Sc2Cu4Ga3 (Cmce) by ML-r2SCAN → imaginary dielectric function ε2 (interband only) at 0.75 eV 63
HfCo3Ni2Pd3Br (Cmm2) by ML-r2SCAN → imaginary dielectric function ε2 (interband only) at 0.75 eV 44
FeCuGa (P63/mmc) by ML-r2SCAN → imaginary dielectric function ε2 (interband only) at 0.75 eV 47
Sc2Zn4P3 (Cmce) by ML-r2SCAN → imaginary dielectric function ε2 (interband only) at 0.75 eV 23